Surrogate-model predictions

| crystal | functional | ideal work of separation (W_sep) [J/m²] |
|---|---|---|
| Fm-3m HoTe (100) on top of Pm-3m Ti3AlC (100) | ML-predicted r2SCAN+rVV10 | 2.2 |